Estimated by a model fitted to DFT

ML-r2SCAN+rVV10 predicts that I4/mmm ZrH2(101) on I4/mcm CuAl2(110) has a work of separation of 2 J/m².
ML-r2SCAN+rVV10 predicts that Ta$_{2}$C(01$\bar{1}$1) on a cubic GeTe(100) substrate (remark: this method failed a lab check: work of separation) has a work of separation of 2.1 J/m².
ML-r2SCAN+rVV10 gives I4/mcm Ta2B(211) on Pm-3m ScAl3(100) a work of separation of 3.5 J/m².
ML-r2SCAN+rVV10 predicts that NbB(010) on a cubic ZnS(110) substrate (remark: this method failed a lab check: work of separation) has a work of separation of 2.4 J/m².
ML-r2SCAN+rVV10 predicts that Ba$_{3}$SnO(100) on a TiIr$_{3}$(100) substrate has a work of separation of 2.7 J/m².
ML-r2SCAN+rVV10 gives tetragonal GeO$_{2}$(100) on a Hf$_{2}$N$_{2}$S(01$\bar{1}$1) substrate a work of separation of 0.8 J/m².
ML-r2SCAN+rVV10 gives YB$_{6}$(111) on a ScAl$_{3}$(100) substrate a work of separation of 2.1 J/m².
ML-r2SCAN+rVV10 predicts that Ca(100) on an Er(10$\bar{1}$0) substrate has a work of separation of 1.4 J/m².
ML-r2SCAN+rVV10 gives In(101) on an IrAs$_{3}$(100) substrate (remark: this method failed a lab check: work of separation) a work of separation of 1.5 J/m².
ML-r2SCAN+rVV10 gives NbP(001) on a ScNi$_{2}$(110) substrate a work of separation of 4.7 J/m².
ML-r2SCAN+rVV10 gives FeS$_{2}$(100) on an InPO$_{4}$(011) substrate a work of separation of 0.9 J/m².
ML-r2SCAN+rVV10 gives PtS(110) on a 4H SiC(10$\bar{1}$0) substrate a work of separation of 2.6 J/m².
ML-r2SCAN+rVV10 gives Ti$_{5}$Si$_{3}$(10$\bar{1}$0) on a MgGeN$_{2}$(010) substrate (remark: this method failed a lab check: work of separation) a work of separation of 3.1 J/m².
ML-r2SCAN+rVV10 predicts that Co$_{2}$Al$_{9}$(001) on an ErMg(110) substrate has a work of separation of 2.7 J/m².
ML-r2SCAN+rVV10 gives AuSn$_{4}$(001) on a PaIr$_{3}$(111) substrate a work of separation of 2.9 J/m².
ML-r2SCAN+rVV10 gives Fm-3m YH2(111) on P6422 TaSi2(0001) a work of separation of 2.5 J/m².